Machine-learning estimates, not calculations

I-42m Ag2BaGeS4(001) on P42/ncm AuBr(001); ML-estimated r²SCAN+rVV10; interfacial work of separation 0.24 J m⁻²